{"compound": "Si0.4Y0.34Ta0.15Al0.11O1.85 glass", "method": "an ML model of a learned potential", "density [g/cm3]": 4.31}
{"compound": "Ge36Sb9Se21Te34 glass", "method": "an ML model of a learned potential", "density [g/cm3]": 5.23}
{"compound": "amorphous Si53Al25Ti22 oxynitride with 7% N", "method": "an ML model of a learned potential", "density [g/cm3]": 2.66}
{"compound": "As30Ge15Se55 glass", "method": "an ML model of a learned potential", "density [g/cm3]": 4.16}
{"compound": "amorphous As68La32 oxide", "method": "an ML model of a learned potential", "density [g/cm3]": 4.56}
{"compound": "amorphous Si77Sc23 oxynitride with 35% N", "method": "an ML model of a learned potential", "density [g/cm3]": 2.85}
{"compound": "Si0.77Sc0.23O1.885 glass", "method": "an ML model of a learned potential", "density [g/cm3]": 2.44}
{"compound": "amorphous Si51Sr33Ta16 oxynitride with 30% N", "method": "an ML model of a learned potential", "density [g/cm3]": 4.29}
{"compound": "amorphous Si54La39Y5Sr2 oxynitride with 15% N", "method": "an ML model of a learned potential", "density [g/cm3]": 4.43}
{"compound": "Ge12S19Sb25Se11Te33 glass", "method": "an ML model of a learned potential", "density [g/cm3]": 4.97}
{"compound": "As26Ga8Ge19Se8Te39 glass", "method": "an ML model of a learned potential", "density [g/cm3]": 5.07}
{"compound": "Ge9Si8Te83 glass", "method": "an ML model of a learned potential", "density [g/cm3]": 5.25}
{"compound": "Al0.71Si0.23Y0.06O1.615 glass", "method": "an ML model of a learned potential", "density [g/cm3]": 2.92}
{"compound": "Ti0.64Si0.36O2 glass", "method": "an ML model of a learned potential", "density [g/cm3]": 3.32}
{"compound": "amorphous As73Y27 oxynitride with 5% N", "method": "an ML model of a learned potential", "density [g/cm3]": 4.14}
{"compound": "Ga15S63Sb22 glass", "method": "an ML model of a learned potential", "density [g/cm3]": 3.74}
{"compound": "amorphous Si61Be39 oxynitride with 32% N", "method": "an ML model of a learned potential", "density [g/cm3]": 2.70}
{"compound": "Te0.54Ta0.46O2.23 glass", "method": "an ML model of a learned potential", "density [g/cm3]": 5.44}
{"compound": "Te0.72Mg0.22La0.06OxNy glass (N/(N+O) = 0.09)", "method": "an ML model of a learned potential", "density [g/cm3]": 4.61}
{"compound": "Ge60Sb10Se16Si14 glass", "method": "an ML model of a learned potential", "density [g/cm3]": 4.71}
{"compound": "Si0.55La0.27Ti0.18O1.865 glass", "method": "an ML model of a learned potential", "density [g/cm3]": 3.71}
{"compound": "amorphous As37Si16S31Te16", "method": "an ML model of a learned potential", "density [g/cm3]": 3.39}
{"compound": "amorphous Si43Al30Y27 oxynitride with 23% N", "method": "an ML model of a learned potential", "density [g/cm3]": 3.51}
{"compound": "Ga0.51Al0.49OxNy glass (N/(N+O) = 0.22)", "method": "an ML model of a learned potential", "density [g/cm3]": 3.72}